None of the values below was calculated or measured; each is a machine-learned estimate of what the named method would yield. Some random noise has been added.

The ML-estimated HSE06 result for the pair dissociation energy (energy needed to split the neutral pair into isolated neutral defects) of SiGe with a single Re atom replacing Ge sitting right next to substitutional Zr on the Si site is 1.73 eV.
Based on ML-estimated r2SCAN, the relaxed separation work (lower of the values for leaving the impurity on the film or on the substrate) for the Ag(111)/GeO2(101) (rutile structure) interface with F at 10.8 atoms per nm² (remark: not checked against measurements) is estimated at 1.5 J/m².
What does ML-estimated r2SCAN+rVV10 give for the relaxed work of separation (cost per unit area of detaching the film, with the impurity on the more favourable face) of AlF3(11-20) (rhombohedral trifluoride structure) covered first with H impurities at 4.3e14 cm⁻² and then with Zn(0001) (remark: this method failed a lab check: a work of adhesion's change between two substrates)? about 0.3 J/m².
Within the ML-estimated HSE06 approximation, the defect-pair binding energy for the first-neighbour pair formed by S at an interstitial site and one F atom in an interstitial position in ZnO (remark: all defects neutral) takes the value 1.3 eV.
Going by ML-estimated r2SCAN, the segregation energy (final minus initial energy as the dopant leaves the semiconductor interior for the best interface site) for a single Te atom replacing Si sitting between the Re (hcp) film and the SiGe(001) surface (remark: an idealized interface) should be about -1.31 eV.
With exchange and correlation described by ML-estimated HSE06, the neutral-state binding energy for As on a host lattice site and interstitial Mo in adjacent positions in the diamond lattice is 1.27 eV.
ML-estimated HSE06 predicts the binding energy (drop in energy from two distant neutral defects to one neutral pair) for one Fe atom in an interstitial position immediately neighbouring Cr on the Al sublattice in wurtzite AlN to be 0.8 eV.
The ML-estimated r2SCAN data give the segregation energy for one Zr atom in an interstitial position at the buried interface of V3Si-covered Si(110) (remark: an idealized interface) as about -2.0 eV.
Applied to Sn(100) on Ta-ended aluminium diboride-type TaB2(0001) with F impurities at 3.0e14 cm⁻² trapped beneath the film (remark: this method has passed no lab check, and failed one on pairs that react), ML-estimated r2SCAN+rVV10 gives the work of separation (relaxed, with the impurity staying on whichever surface gives the lower energy) as 2.5 J/m².
For the PInV cluster in silicon, we find the ML-estimated HSE06 total association energy (energy released when the vacancy and all dopants come together, all species neutral) to be 3.7 eV.
In the ML-estimated r2SCAN description of the Li(110)/ZrN(001) (rock salt structure) junction incorporating B at a dose of 1.1e15 cm^-2 (remark: not checked against measurements), the work of separation after relaxation is 1.55 J/m2.
The neutral complex binding energy that ML-estimated HSE06 assigns to substitutional vanadium and substitutional Ta on the Ge site on neighbouring sites in germanium is 1.3 eV.
For an overlayer of Cu(111) on corundum-type In2O3(0001) with Cl at 12.7 atoms per nm² at the buried interface (remark: not checked against measurements), we find the ML-estimated r2SCAN film-substrate work of separation (including relaxation, with the impurity remaining on the surface where it is more stable) to be 0.28 J/m².
The ML-estimated HSE06 prediction for the binding energy (cost of moving the two defects far apart, all species neutral) of the Ga monovacancy and substitutional F on the As site on neighbouring sites in zinc-blende GaAs is about 2.83 eV.
Q: What is the ML-estimated HSE06 binding energy for a defect pair in SiGe, ordered as zinc blende (the real alloy is random) with the Pt_Si substitutional defect next to Sb on the Ge sublattice (remark: all defects neutral)? A: 1.5 eV.
Next is Sb substituting for Si at the Ni2Ge/Si(110) interface (remark: an idealized interface), where ML-estimated r2SCAN puts the interface segregation energy (lowest-energy interface site minus semiconductor bulk site) at -1.00 eV.
For an extra Au atom between lattice sites as a nearest neighbour of one Pt atom in place of a host Si atom in SiGe, the defect-pair binding energy (all species neutral, positive for attraction) at the ML-estimated HSE06 level of theory is 1.39 eV.
